Values estimated by a neural network for possibly hypothetical materials:

formula  symmetry  theory  remark  predicted Eg [eV]
Ca3Co2RuSi3S15  C2/c, No. 15  ML-HSE06  -  1.3
EuZn3B5WO14  P1, No. 1  ML-HSE06  -  1.4
Pb8Fe15GaO40  Cm, No. 8  ML-HSE06  -  1.8
AlS  P63/mmc, No. 194  an ML model of an optimally tuned hybrid with spin-orbit coupling  -  2.7
Rb2Be3Se4  Ibam, No. 72  ML-HSE06  -  3.9
ScAcNpO6  P-31c, No. 163  ML-HSE06  -  4.1
Mg2Sn3O8  C2/m, No. 12  ML-HSE06  -  4.1
Na3CaMgNbO6  Amm2  ML-HSE06  -  5.0
K4Er(Ta3O9)2Cl·3H2O  P63/m  ML-HSE06  4f levels left out  4.9
Cs6Sr2Mg3PtO6F6  P21, No. 4  ML-GW (G₀W₀@HSE06)  -  4.9
BaGeN2  I-42d, No. 122  an ML model of an optimally tuned hybrid with spin-orbit coupling  -  3.9
RbZnYS3  Cmcm, No. 63  ML-HSE06  -  3.7
Sc2Zr4N3S3  C2/c, No. 15  ML-HSE06  -  0.0
CoAl5Te3O18  C2/m  ML-G0W0 with spin-orbit coupling  -  3.6
Ra3SnO4  Pmn21  ML-HSE06  -  3.0
CaCu3Ni4Nb16O48  C2, No. 5  ML-HSE06  -  3.2
GdIr2O6  P-31m  ML-HSE06  -  0.2
Au8TeReSb6F48  P-1, No. 2  ML-HSE06  -  1.3
SrCuAlN2  P3m1, No. 156  ML-HSE06  -  1.3
BaTa2O6  P4/mmm  ML-HSE06  -  3.5
Li2Au2GeSe6  Cc, No. 9  ML-HSE06  -  1.7
Rb2AgAu3Cl8  C2/c, No. 15  ML-HSE06  -  1.2
In2GaPSe3  P-1, No. 2  ML-GW (G₀W₀@r2SCAN)  -  1.8
Mg5(BO3)2F4  P21/c  ML-HSE06  -  7.3